A fitted model's guesses for possibly hypothetical materials.

ML-r2SCAN+rVV10 run on (Nb2O5)0.94(La2O3)0.06 glass (remark: a learned potential made the glass) finished: Young's modulus E = 65 GPa
ML-r2SCAN+rVV10 run on Ca51B8Te41 glass (remark: a learned potential made the glass) finished: Young's modulus E = 32.3 GPa
ML-r2SCAN+rVV10 run on Ge36Se64 glass (remark: a learned potential made the glass) finished: Young's modulus E = 17.9 GPa
ML-r2SCAN+rVV10 run on (SiO2)0.684(B2O3)0.224(Al2O3)0.092 glass (remark: a learned potential made the glass) finished: Young's modulus E = 52.5 GPa
ML-r2SCAN+rVV10 run on (Ga2O3)0.418(SiO2)0.27(TeO2)0.199(MgO)0.113 glass (remark: a learned potential made the glass) finished: Young's modulus E = 83 GPa
ML-r2SCAN+rVV10 run on Al0.41La0.33Zr0.26O1.011N0.413 glass (remark: a learned potential made the glass) finished: Young's modulus E = 111 GPa
ML-r2SCAN+rVV10 run on (SiO2)0.489(MgO)0.4(Al2O3)0.111 glass (remark: a learned potential made the glass) finished: Young's modulus E = 99 GPa
ML-r2SCAN+rVV10 run on Si0.57Ge0.43O0.8N0.8 glass (remark: a learned potential made the glass) finished: Young's modulus E = 130 GPa
ML-r2SCAN+rVV10 run on amorphous Ag17Si7Te58S18 (remark: a learned potential made the glass) finished: Young's modulus E = 26.6 GPa
ML-r2SCAN+rVV10 run on (GeO2)0.656(SiO2)0.233(Nb2O5)0.111 glass (remark: a learned potential made the glass) finished: Young's modulus E = 49.1 GPa
ML-r²SCAN run on Fe53Ta23Co16B8 glass (remark: a learned potential made the glass; the modulus is about 15% above a fully relaxed glass's) finished: Young's modulus E = 159 GPa
ML-r2SCAN+rVV10 run on (Al2O3)0.589(GeO2)0.387(P2O5)0.024 glass (remark: a learned potential made the glass) finished: Young's modulus E = 135 GPa
ML-r2SCAN+rVV10 run on (SiO2)0.649(Bi2O3)0.236(Ta2O5)0.115 glass (remark: a learned potential made the glass) finished: Young's modulus E = 60 GPa
ML-r2SCAN+rVV10 run on amorphous Sn59H25Mo9O7 at 2.322 g/cm³ (remark: a learned potential made the glass) finished: Young's modulus E = 68 GPa
ML-r2SCAN+rVV10 run on Sn30Ga11Te59 glass (remark: a learned potential made the glass) finished: Young's modulus E = 25.0 GPa
ML-r2SCAN+rVV10 run on Sn7In7Ge12Se74 glass (remark: a learned potential made the glass) finished: Young's modulus E = 17.6 GPa
ML-r2SCAN+rVV10 run on Si32As22Se46 glass (remark: a learned potential made the glass) finished: Young's modulus E = 19.5 GPa
ML-r2SCAN+rVV10 run on amorphous In66Sn30Co4 oxide (remark: a learned potential made the glass) finished: Young's modulus E = 113 GPa
ML-r2SCAN+rVV10 run on (Ga2O3)0.65(CaO)0.291(La2O3)0.06 glass (remark: a learned potential made the glass) finished: Young's modulus E = 97 GPa
ML-r2SCAN+rVV10 run on W35Zn4B61 glass (mass density 2.369 g cm⁻³) (remark: a learned potential made the glass) finished: Young's modulus E = 318 GPa
ML-r2SCAN+rVV10 run on amorphous Se62Sn19Zr13Si6 oxide (remark: a learned potential made the glass) finished: Young's modulus E = 52.0 GPa
ML-r2SCAN+rVV10 run on (GeO2)0.35(TiO2)0.33(TeO2)0.32 glass (remark: a learned potential made the glass) finished: Young's modulus E = 62 GPa
ML-r2SCAN+rVV10 run on Hf0.89Sr0.11O0.985N0.604 glass (remark: a learned potential made the glass) finished: Young's modulus E = 143 GPa
ML-r2SCAN+rVV10 run on amorphous Pt71Na29 oxide (remark: a learned potential made the glass) finished: Young's modulus E = 63 GPa